At the ML-r2SCAN level, Li3C20Cl [Cmmm] shows a magnetic moment of 0.000 μ_B/atom.
According to ML-r2SCAN, CoInCrS4 [Pnma] has an elastic tensor component C11 of 127 GPa.
At the ML-r2SCAN+rVV10 level, SnGaTeS [Aem2] (at 300 K) shows a κL of 1.73 W m⁻¹ K⁻¹.
At the ML-r2SCAN level, InRe3Sc2 [P63/mmc] shows a volume per atom of 18.0 Å³ per atom.
At the ML-r2SCAN+U level, Mn3SiS4F2 [Pnma] shows an elastic tensor component C66 of 26.9 GPa.
At the ML-r2SCAN level, Y4C2Cl5 [C2/m] shows a cohesive energy Ec of 5.40 eV/atom.
According to ML-r2SCAN+U+rVV10 shifted to the HSE06 gap, AlCO3F [P-6] has a long-wavelength limit of the optical refractive index n∞ of 1.535.
At the ML-r2SCAN level, TaCoGePt [Pmmm] shows a maximum ρλ over the transport axes of 29.3 ×10⁻¹⁶ Ω m².
According to ML-r2SCAN, Al5Mn2Pt [Immm] has an interband ε2 at 5 eV of 10.7.
At the ML-r2SCAN level, V5SeB2 [Immm] shows a universal anisotropic index of 0.164.
According to ML-r2SCAN, Rb7CNCl6 [P1] has a density of 2.81 g/cm³.
At the ML-r2SCANh level, BeMg11Si12NAs23 [P1] shows a magnetic moment of 0.000 μ_B/atom.
At the ML-r2SCAN level, V2EuO6 [P4/mmm] shows a log-log slope of magnetic moment versus volume of 0.06.
At the ML-r2SCAN+rVV10 level, a W (110) coating on Ga2O3 (100) (β-gallia structure) (remark: this method failed a lab check) shows an effective work of adhesion min(W_sep, 2γ_metal) of 1.59 J m-2.
At the ML-r2SCAN level, BaTi2IrO8 [Cmmm] shows an estimated direct gap Eg^dir of 0.50 eV.
According to ML-r2SCAN+rVV10, SnMgY2N [P21/m] has a fraction of daylight transmitted by a 10-nm-thick film of 33.8 %.